Estimated by a model fitted to DFT

polar orthorhombic HfO2, sulfur substituting for oxygen next to silicon at an oxygen site
functional: ML-estimated HSE06
binding energy with the Fermi level at mid-gap: 1.42 eV

SiC (F-43m), Zr migration by the vacancy mechanism, 3C, on C's site, paired with a vacancy of C, charge +2
functional: ML-HSE06
migration enthalpy: 6.58 eV

wurtzite GaN, Ba_Ga-Mg_Ga pair
functional: ML-predicted HSE06
neutral-state association energy: 1.26 eV